Machine-learning estimates, not calculations

We ran estimated HSE06 on a Ca_Y-Se_O pair in bixbyite Y2O3 and found that its binding energy Eb (neutral defects, positive if bound) is 1.56 eV.

When La on Zr's site next to a vacancy of Zr in monoclinic ZrO2 in P21/c is calculated with surrogate HSE06, the binding energy Eb (La_Zr⁰ + V_Zr⁰ → (La_Zr-V_Zr)⁰, positive if bound) is 1.32 eV.